Neural-network predictions for real and hypothetical materials (not first-principles results).

1. a-La-Ga-Ge-O (cation ratio La:Ga:Ge = 46:41:13): ML-r2SCAN+rVV10 (remark: a learned potential made the glass) ρ 5.62 g/cm³
2. tetragonal Ti7Nb2Re3C10(100) (space group P4/mnc): ML-GGA-PBEsol E_surf 2.19 J/m²